monoclinic YSb3O6 in #11 by ML-r²SCAN+rVV10 → C44 29.8 GPa
tetragonal Sc5NiCu4 in #123 by ML-DFT-r2SCAN → C44 47.3 GPa
hexagonal Y6PtGa2 in #189 by ML-DFT-r2SCAN → C44 38.4 GPa
tetragonal TaRhPtGa in #119 by ML-DFT-r2SCAN → C44 84.1 GPa
orthorhombic CsErCdS3 in #63 by ML-r²SCAN+rVV10 → C44 12.4 GPa
monoclinic Cs3Ca2LaTe6 in #12 by ML-r²SCAN+rVV10 → C44 14.6 GPa
triclinic Y3Lu3TcO11 in #1 by ML-DFT-r2SCAN → C44 81.0 GPa
rhombohedral Ta4WC5 in #166 by ML-DFT-r2SCAN → C44 236.2 GPa
tetragonal Ca2PdAs8 in #123 by ML-DFT-r2SCAN → C44 16.6 GPa
orthorhombic YbNiB4 in #55 by ML-DFT-r2SCAN → C44 139.7 GPa
monoclinic Pd48GaP15 in #8 by ML-DFT-r2SCAN → C44 38.3 GPa
tetragonal SrLaCo4Sb12Rh4 in #121 by ML-DFT-r2SCAN → C44 51.9 GPa
Nb6Sn5 in Immm by ML-DFT-r2SCAN → C44 67.0 GPa
rhombohedral Tb2Cr2Fe15 in #166 by ML-DFT-r2SCAN → C44 67.1 GPa
PdPtZn2 in P4/mmm by ML-DFT-r2SCAN → C44 87.7 GPa
MgAl24In3Cu24 in Immm by ML-DFT-r2SCAN → C44 53.2 GPa
La3IrSn3Ge2 in P1 by ML-DFT-r2SCAN → C44 33.6 GPa
CaCdS2 in R3m by ML-DFT-r2SCAN → C44 12.7 GPa
tetragonal CuInHfTe4 in #82 by ML-r²SCAN+rVV10 and r²SCAN → C44 16.6 GPa
monoclinic CuCrTiO4 in #12 by ML-r²SCAN+U → C44 57.5 GPa
tetragonal Hf2FeCoRu2Al2 in #115 by ML-DFT-r2SCAN → C44 110.4 GPa
HfRu2Al5 in I4/mmm by ML-DFT-r2SCAN → C44 113.7 GPa
monoclinic Dy4H3CuI2N2 in #14 by ML-r²SCAN+rVV10 → C44 33.9 GPa
cubic Ba2YPdO6 in #225 by ML-DFT-r2SCAN → C44 60.3 GPa